# Approximate values from a learned model for possibly hypothetical materials (not simulated directly)

We ran ML-r2SCAN+rVV10 on bilayer LaPSe4 (remark: this method failed a lab check) and found that its work of separation W_sep is 0.251 J/m2.
When SrZnRe2TeO12 (P-1) (carriers: electrons) is calculated with ML-HSE06 with spin-orbit coupling where it matters, over all directions, the conduction-band effective mass is 3.3 m0.